Surrogate-model predictions

* wurtzite gallium nitride, Cu–S defect pair (Cu_Ga–S_N): ML-estimated DFT-HSE06 Eb for p-type limit, EF = Ev (positive if bound) 0.54 eV
* monoclinic hafnium oxide (P2_1/c, No. 14), C–Mn defect pair (C_O–Mn_Hf): ML-estimated DFT-HSE06 Eb for EF = Ev + Eg/2 (positive if bound) 3.25 eV
* 3C-silicon carbide, S–S defect pair (S_C–S_Si): estimated DFT-HSE06 Eb for n-type limit, EF = Ec (positive if bound) 1.58 eV
* monoclinic zirconia, Nb–Nb defect pair (Nb_Zr–Nb_Zr): ML-estimated DFT-HSE06 Eb for Fermi level at the host's own trapped hole's level (positive if bound) -0.08 eV
* wurtzite beryllium oxide, B–La defect pair (B_Be–La_Be): ML-DFT-HSE06 Eb for (B_Be–La_Be)′′ from B_Be′ + La_Be′ (positive if bound) 3.08 eV
* bixbyite scandium oxide, Cd–N defect pair (Cd_Sc–N_i): surrogate DFT-HSE06 Eb for (Cd_Sc–N_i)^•••• from Cd_Sc^• + N_i^••• (positive if bound) 0.12 eV
* zinc-blende gallium antimonide, Be–Nb defect pair (Be_Ga–Nb_Ga): ML-DFT-HSE06 Eb for (Be_Ga–Nb_Ga)′ from Be_Ga′ + Nb_Ga^× (positive if bound) 0.02 eV
* ordered Hf0.5Zr0.5O2 (Pc, No. 7), As–Si defect pair (As_O–Si_Hf), an ordered alloy: estimated DFT-HSE06 Eb for Fermi level at the host's own trapped hole's level (positive if bound) 2.24 eV
* diamond cubic silicon, Au–Co defect pair (Au_Si–Co_i): estimated DFT-HSE06 Eb for (Au_Si–Co_i)^× from Au_Si′ + Co_i^• (positive if bound) 1.04 eV
* IGZO (P2/m, No. 10), Mn–Si defect pair (Mn_Ga–Si_Ga), an ordered alloy: estimated DFT-HSE06 Eb for EF = Ev + Eg/2 (positive if bound) 0.15 eV
* alpha-Al2O3 (R-3c), Ta on Al's site next to Zn on Al's site: ML-predicted DFT-HSE06 Eb for (Ta_Al–Zn_Al)^•• from Ta_Al^•• + Zn_Al^× (positive if bound) 0.23 eV
* diamond-cubic Ge (Fd-3m), N on Ge's site next to Pt on Ge's site: ML-estimated DFT-HSE06 Eb for (N_Ge–Pt_Ge)^• from N_Ge^• + Pt_Ge^× (positive if bound) 1.1 eV
* cuprous oxide (Pn-3m, No. 224), C–vacancy defect pair (C_O–Vac_Cu): ML-predicted DFT-HSE06 Eb for p-type limit, EF = Ev (positive if bound) 1.83 eV
* cubic diamond (carbon), Sn–Te defect pair (Sn_C–Te_C): surrogate DFT-HSE06 Eb for n-type limit, EF = Ec (positive if bound) -1.21 eV
* beta-Ga2O3 (C2/m), Sr on Ga's site next to a vacancy of Ga: ML-DFT-HSE06 Eb for (Sr_Ga–Vac_Ga)′′′′ from Sr_Ga′ + Vac_Ga′′′ (positive if bound) -0.39 eV
* quartz-type germanium dioxide, As–Y defect pair (As_Ge–Y_Ge): ML-DFT-HSE06 Eb for (As_Ge–Y_Ge)′′ from As_Ge′ + Y_Ge′ (positive if bound) 0.19 eV
* MgO (Fm-3m), Zn on Mg's site next to interstitial vanadium (V, which isn't a vacancy): surrogate DFT-HSE06 Eb for (Zn_Mg–vanadium_i)^• from Zn_Mg^× + vanadium_i^• (positive if bound) 0.57 eV
* h-boron nitride (P6_3/mmc, No. 194), N–Si defect pair (N_B–Si_N): ML-predicted DFT-HSE06 Eb for (N_B–Si_N)′ from N_B^× + Si_N′ (positive if bound) 3.26 eV
* zinc-blende GaAs (F-43m), Al on Ga's site next to Cu on Ga's site: ML-predicted DFT-HSE06 Eb for neutral pair from neutral constituents (positive if bound) 0 eV
* rutile SnO2 (P42/mnm), Zn on Sn's site next to interstitial Li: ML-DFT-HSE06 Eb for (Zn_Sn–Li_i)^• from Zn_Sn^× + Li_i^• (positive if bound) 0.58 eV
* bixbyite indium oxide (Ia-3, No. 206), Ca–Li defect pair (Ca_In–Li_i): estimated DFT-HSE06 Eb for (Ca_In–Li_i)^× from Ca_In′ + Li_i^• (positive if bound) 0.56 eV
* wurtzite zinc oxide, Li–Fe defect pair (Li_Zn–Fe_i): ML-predicted DFT-HSE06 Eb for (Li_Zn–Fe_i)^× from Li_Zn′ + Fe_i^• (positive if bound) 1.05 eV
* zinc-blende Si0.5Ge0.5 (F-43m, No. 216), Sc–vacancy defect pair (Sc_Ge–Vac_Ge), an ordered alloy: ML-DFT-HSE06 Eb for EF = Ev + Eg/2 (positive if bound) 0.67 eV
* calcium fluoride (Fm-3m, No. 225), Sr–Cu defect pair (Sr_Ca–Cu_i): surrogate DFT-HSE06 Eb for (Sr_Ca–Cu_i)^• from Sr_Ca^× + Cu_i^• (positive if bound) 0.17 eV